Formula & Symmetry & Theory & Result \\
\hline
B3AlCu2 & P6_3/mmc & ML-DFT (r2SCAN) & ħω_p (r²SCAN) 5.29 eV \\
TaCuSi & P-62m & ML-DFT (r2SCAN) & plasma frequency 1.98 eV \\
Ba9BiPdRh3 & Pnma & ML-DFT (r2SCAN) & plasma frequency 1.36 eV \\
MgTiPt2Bi2 & I-42d & ML-DFT (r2SCAN) & plasma frequency 0.74 eV \\
Be8Nb5V10B12 & Immm & ML-DFT (r2SCAN) & plasma frequency 2.90 eV \\
PdCu2Sb2 & Pmn2_1 & ML-DFT (r2SCAN) & plasma frequency 5.19 eV \\
V3Mo3Ir4Rh8 & C2/m & ML-DFT (r2SCAN) & plasma frequency 4.10 eV \\
W4C3Mg & P6_3/mmc & ML-DFT (r2SCAN) & plasma frequency 3.77 eV \\
La4Hf & I4/m & ML-DFT (r2SCAN) & plasma frequency 3.45 eV \\
La2Y2In & R-3m & ML-DFT (r2SCAN) & plasma frequency 2.65 eV \\
YRh2Mg2 & I4/mmm & ML-DFT (r2SCAN) & plasma frequency 4.54 eV \\
Y2Ag7Zn & P-4m2 & ML-DFT (r2SCAN) & plasma frequency 4.80 eV \\